Estimated by a model fitted to DFT

With ML-r2SCAN+rVV10, we obtain for the Pnma nickel monosilicide (001)/P63/mmc manganese bismuth (10-10) interface a work of separation of 1.73 J/m^2.